Surrogate-model predictions

Task: estimate the ML-predicted HSE06 result for a nearest-neighbor pair of rhenium substituting for indium and sodium replacing an indium atom in bixbyite In2O3 (remark: shallow levels aren't counted).
Answer: energy of the +1/0 transition above the valence band top 2.52 eV

Task: estimate the surrogate HSE06 result for the Sc-on-Hf substitution with one Sc atom in place of a host Zr atom as its nearest neighbour in Hf0.5Zr0.5O2 in hafnia's polar orthorhombic form, with Hf and Zr in alternate (001) planes (remark: shallow levels aren't counted).
Answer: E(+1/0) − E_VBM 0.52 eV

Q: What does ML-HSE06 give for Be at a site normally held by Al paired with Cu substituting for Al at nearest-neighbour distance in α-Al2O3?
A: The energy gain upon Be_Al(0) + Cu_Al(0) → Be_Al–Cu_Al(0) is 0.62 eV.

Task: estimate the ML-predicted hybrid DFT (HSE06) result for a zirconium-on-aluminum substitution paired with interstitial vanadium in wurtzite AlN [No. 186].
Answer: association energy (Fermi energy at the valence band edge, > 0 is attractive) -1.39 eV

Q: What does estimated HSE06 give for a phosphorus atom occupying a hafnium lattice site adjacent to vanadium in an interstitial position in hafnia (HfO2) [Pca21, no. 29]?
A: The binding energy (energy cost of separating the pair) for EF at the CBM is 0.65 eV.

Q: What does ML-estimated HSE06 give for a complex of Cu substituting for C and Al occupying one Si site at nearest-neighbour separation in 4H-SiC [P63mc] (remark: shallow levels aren't counted)?
A: The ε(+2/+1) − E_V is 0.03 eV.

Q: What does ML-estimated r2SCAN give for interstitial P atoms in the +1 charge state in GeO2 [P3121] (α-quartz)?
A: The migration barrier is 1.21 eV.

Q: What does surrogate HSE06 give for a vacancy of Ga next to interstitial O in beta-Ga2O3 [C2/m]?
A: The binding energy (Fermi level at the conduction band's bottom) is -1.01 eV.

Task: estimate the surrogate HSE06 result for Ba on the Zr site next to F in place of one O atom in monoclinic ZrO2.
Answer: binding energy (positive if they attract) (Ba_Zr(0) + F_O(+1) → Ba_Zr–F_O(+1)) 0.61 eV

Q: What does ML-estimated HSE06 give for a complex of Hf substituting for Ga and the Mo-on-Ga substitution at nearest-neighbour separation in zinc-blende GaAs [F-43m]?
A: The binding energy of the pair in charge state 0 is 0.45 eV.

Q: What does ML-HSE06 give for a complex of the Cu_Ga substitutional defect and Sc substituting for Ga at nearest-neighbour separation in wurtzite GaN?
A: The binding energy of the neutral pair is 0.08 eV.

Q: What does estimated hybrid DFT (HSE06) give for a pair made of an interstitial N atom and an interstitial vanadium atom in diamond cubic Si (remark: shallow levels aren't counted)?
A: The charge-state transition level (1+/0) referenced to the VBM is 0.7 eV.